Machine-learning estimates, not calculations

Task: estimate the estimated HSE06 result for a complex of carbon at a lanthanum site and a silicon atom occupying a lanthanum site in hexagonal La2O3 (P-3m1).
Answer: binding energy (Fermi level at the conduction band's bottom) 0.88 eV

Q: What does estimated HSE06 give for the S_O-Si_O complex in β-Ga2O3?
A: The complex binding energy for total charge +6 is -0.99 eV.

Task: estimate the surrogate HSE06 result for Al replacing a Ga atom paired with a Li interstitial in zinc-blende GaAs (F-43m).
Answer: binding energy at E_F = mid-gap -0.06 eV

Task: estimate the ML-HSE06 result for interstitial O and Ga on the Zr sublattice side by side in baddeleyite (ZrO2).
Answer: binding energy (positive if they attract) (Ga_Zr(-1) + O_i(+1) → Ga_Zr–O_i(0)) 0.96 eV

Q: What does surrogate HSE06 give for Al substituting for Zn paired with a N_i interstitial in wurtzite ZnO?
A: The pair binding energy (Al_Zn(+1) + N_i(0) → Al_Zn–N_i(+1)) is 0.23 eV.

Q: What does estimated HSE06 give for a vacancy left by a missing O atom as a nearest neighbour of a single Cr interstitial in monoclinic HfO2?
A: The reaction energy gain for v_O(0) + Cr_i(0) → v_O–Cr_i(0) is 1.4 eV.

Q: What does ML-estimated HSE06 give for Zn on the W sublattice and In at a site normally held by W on neighbouring sites in bulk 2H-WSe2?
A: The fixed-charge binding energy (q = 0) is 0.62 eV.

Task: estimate the ML-estimated HSE06 result for substitutional As on the B sublattice paired with Zr on the B site in cubic BAs (F-43m).
Answer: association energy for As_B(0) + Zr_B(+1) + e⁻ → As_B–Zr_B(0) 0.24 eV

Task: estimate the ML-estimated HSE06 result for interstitial Fe next to interstitial Na in 4H-SiC.
Answer: binding energy (positive if they attract) (Fermi level at the conduction band's bottom) 0.31 eV

Q: What does estimated HSE06 give for substitutional Hf on the Ga sublattice next to Hf in place of one Ga atom in wurtzite GaN?
A: The binding energy (positive if they attract) (Fermi level at the valence band's top) is -0.37 eV.

Task: estimate the ML-predicted HSE06 result for Ag replacing a Si atom next to a Be interstitial in diamond cubic Si.
Answer: binding energy (positive if they attract) (Fermi level at the valence band's top) 0.66 eV

Task: estimate the surrogate HSE06 result for Sb on Si's site next to interstitial vanadium (V, which isn't a vacancy) in zinc-blende SiGe (F-43m) (an ordered alloy).
Answer: binding energy E_b (neutral defects, > 0 is attractive) 0.37 eV